To the reader: each result here is what a machine-learned model estimates the named functional would give, not a calculation or measurement. Some random noise has been added.

The ML-hybrid DFT (HSE06) interstitial detachment energy (cost of moving the added interstitial far from the cluster, all species neutral) for an interstitial cobalt atom bound to a cluster of four Se substituted next to a vacancy in diamond-cubic Ge is 1.5 eV.
According to ML-DFT (r2SCAN), the dopant segregation energy for the Te_Si substitutional defect placed at the WGe2-on-Si(111) interface (remark: an idealized interface) equals about -2.0 eV.
Next is Sr_Si-Cu_i in diamond cubic elemental silicon (Fd-3m), where ML-hybrid DFT (HSE06) puts the Eb (energy cost of separating the pair) for neutral defects at 2.29 eV.
In ML-DFT (r2SCAN), the segregation energy associated with phosphorus on the Si sublattice located at the Si(110)/Sc3In (relaxed from COD 2310365) boundary (remark: an idealized interface) is -1.33 eV.
We report the ML-DFT (r2SCAN) segregation energy per dopant atom for an interface between Zr2Si (relaxed from COD 2310931) and Si(111) containing carbon at a site normally held by Si (remark: an idealized interface) as about -0.8 eV.
For a system consisting of Rh(111) deposited over 11.8 atoms of boron per square nanometre on HfO2(001) (tetragonal zirconia structure) (remark: this method failed a lab check: a work of adhesion's change between two substrates), the ML-r²SCAN+rVV10 interfacial work of separation is 2.2 J/m².
This section concerns chromium at an interstitial site bound to a vacancy with three In on neighbouring lattice sites in diamond-cubic germanium, whose capture energy (drop in energy on adding one neutral interstitial to the neutral cluster) in ML-hybrid DFT (HSE06) is about 2.5 eV.
Q: What is the ML-DFT (r2SCAN) segregation energy (minimum dopant energy over interface sites minus its energy within the semiconductor) for an interface between HfSiO4 and Si(001) containing an interstitial titanium atom (remark: an idealized interface; a learned potential made the glass)? A: about 0.0 eV.
For the Ni(111)/AlN(10-10) (wurtzite structure) interface after the addition of 4.9 atoms/nm² of fluorine (remark: not checked against measurements), the work of separation after relaxation at the ML-DFT (r2SCAN) level of theory is about 1.6 J/m².
The segregation energy (negative when the best interface site is more stable than a site inside the semiconductor) that ML-DFT (r2SCAN) assigns to an extra nickel atom between lattice sites at the interface of RuO2 on Si(001) (remark: an idealized interface) is about -0.7 eV.
For reference, the ML-DFT (r2SCAN) dopant segregation energy (best interface site relative to the semiconductor interior, negative if the interface is preferred) for one tungsten atom in an interstitial position sitting between the LaGe (relaxed from COD 7222537) film and the Ge(110) surface (remark: an idealized interface) is -3.29 eV.
For a dopant-vacancy complex of composition BiTe3V in diamond cubic Si (#227), the ML-hybrid DFT (HSE06) total binding energy (fully separated minus clustered, neutral charge states throughout) is 10.2 eV.
Here the segregation energy (final minus initial energy as the dopant leaves the semiconductor interior for the best interface site) for an extra nitrogen atom between lattice sites at the interface that Si(001) forms with Rh (remark: an idealized interface) is given by ML-DFT (r2SCAN) as -1.0 eV.
ML-DFT (r2SCAN) | an interstitial nitrogen atom at the plane of contact between Ti (hcp) and Si(001) (remark: an idealized interface) | best-site segregation energy | about -2.5 eV
Entry for a single iron interstitial held at a vacancy with three Bi on neighbouring lattice sites in Ge (remark: all defects neutral): ML-hybrid DFT (HSE06) binding energy of the added interstitial = 0.68 eV.
The table lists the ML-DFT (r2SCAN) interfacial work of separation (both surfaces relaxed, impurity retained by the one that binds it more strongly) for Ru(0001) bonded to TaN(10-10) (tungsten carbide structure) with aluminum at 1/2 monolayer coverage in between (remark: not checked against measurements) as 1.99 J/m².
The bulk-to-interface transfer energy (dopant energy at the best interface site minus that in the semiconductor) obtained with ML-DFT (r2SCAN) for an extra titanium atom between lattice sites at the interface between ErLaO3 and Si(001) (remark: an idealized interface; a learned potential made the glass) is -6.96 eV.
